Estimated by a model fitted to DFT

R-3m PdCoO2(01-12) on Pnma Ni3B(010) by ML-r2SCAN+rVV10 => work of separation 3 J/m²
R-3c TeO3(0001) on R-3c Fe2O3(0001) by ML-r2SCAN+rVV10 => work of separation 2.2 J/m²
film of cubic YH2 (111) on hexagonal CdSe (10-10) by ML-r2SCAN+rVV10 (remark: this method failed a lab check: work of separation) => work of separation 0.9 J/m²
film of monoclinic TaSb2 (001) on olivine-type Ca2GeO4 (100) by ML-r2SCAN+rVV10 (remark: this method failed a lab check: work of separation) => work of separation 1.2 J/m²
film of hexagonal Hf (0001) on rhombohedral CsGeI3 (11-20) by ML-r2SCAN+rVV10 (remark: this method failed a lab check: work of separation) => work of separation 1.8 J/m²
Pm-3m VIr3(100) on I-42d CuAlS2(110) by ML-r2SCAN+rVV10 (remark: this method failed a lab check: work of separation) => work of separation 2.5 J/m²
film of bcc Nb (111) on rhombohedral RbLuS2 (10-14) by ML-r2SCAN+rVV10 (remark: this method failed a lab check: work of separation) => work of separation 1.4 J/m²
film of tetragonal AlInP2 (112) [zincblende (110)] on orthorhombic perovskite NaMgF3 (010) by ML-r2SCAN+rVV10 => work of separation 0.5 J/m²